{"formula": "Ta(110) bonded to SrO(001) (rock salt type)", "xc": "ML-r2SCAN+rVV10", "remark": "this method failed a lab check", "ideal work of separation [J m-2]": 1.27}
{"formula": "Si(110) contacted by TaS₂", "xc": "ML-DFT-r2SCAN", "areal energy density of the interface [J m-2]": 0.59}
{"formula": "Cmcm Ta3N5(001) on R-3m Sr2NI(10-14), fit 2", "xc": "ML-r2SCAN+rVV10 with HSE06 band edges", "valence band offset (Ta₃N₅ relative to Sr₂NI) [eV]": -0.33}
{"formula": "amorphous Cu–Si–H (9 at.% Cu, 53 at.% Si and 38 at.% H, density 1.798 g/cm³)", "xc": "ML-r2SCAN+rVV10", "remark": "a learned potential made the glass", "E [GPa]": 53}
{"formula": "hexagonal Zn₂AuBa₂P₃", "sg": "P6₃/mmc", "xc": "ML-DFT-r2SCAN", "predicted band gap Eg [eV]": 0.00}
{"formula": "cubic W (wolfram)", "sg": "Pm3̄n", "case": "ruthenium dissolved at low concentration", "xc": "ML-DFT-r2SCAN", "ΔH_sol (elemental solute reference) [eV]": 0.11}
{"formula": "Ca3SrW6Si8", "sg": "P1", "xc": "ML-DFT-r2SCAN", "bulk modulus B [GPa]": 126}
{"formula": "Si₀.₁₂₅Ge₀.₈₇₅/Si₀.₆₂₅Ge₀.₃₇₅ interface (substrate: In₀.₂₅Ga₀.₇₅As(110))", "xc": "ML-HSE06+SOC", "remark": "this method failed a lab check", "valence band offset (Si₀.₁₂₅Ge₀.₈₇₅ relative to Si₀.₆₂₅Ge₀.₃₇₅) [eV]": 0.31}
{"formula": "monoclinic Zn₁₀Pd₃", "sg": "Cm", "xc": "ML-DFT-r2SCAN", "bulk modulus B [GPa]": 125}
{"formula": "orthorhombic Rh₅Mo₂VNb₃Ti₅", "sg": "Pmmm", "xc": "ML-DFT-r2SCAN", "bulk modulus B [GPa]": 208}
{"formula": "cubic HfW₂(111)/orthorhombic K₂Se₃(010)", "xc": "ML-r2SCAN+rVV10", "remark": "this method failed a lab check", "ideal work of separation [J m-2]": 3.26}
{"formula": "amorphous Si–As–Te (24 at.% Si, 8 at.% As and 68 at.% Te)", "xc": "ML-r2SCAN with HSE06's shift", "remark": "a learned potential made the glass; this method failed a lab check", "predicted optical gap E_opt from Tauc extrapolation [eV]": 0.98}
{"formula": "trigonal SiO₂(101̄0)/L12 CuAu₃(110)", "xc": "ML-r2SCAN+rVV10", "remark": "this method failed a lab check", "ideal work of separation [J m-2]": 2.05}
{"formula": "tetragonal Ru₂Y₅Sb", "sg": "I4/mcm", "xc": "ML-DFT-r2SCAN", "shear modulus μ [GPa]": 22.5}
{"formula": "triclinic TiZrAu₂O₅", "sg": "P1̄", "xc": "ML-DFT-HSE06", "predicted band gap Eg [eV]": 1.86}
{"formula": "InAs0.5625P0.4375/Al0.875Ga0.125As0.4375Sb0.5625 on InP(001)", "xc": "ML-HSE06+SOC", "remark": "this method failed a lab check", "conduction band offset (Al₀.₈₇₅Ga₀.₁₂₅As₀.₄₃₇₅Sb₀.₅₆₂₅ relative to InAs₀.₅₆₂₅P₀.₄₃₇₅) [eV]": 0.92}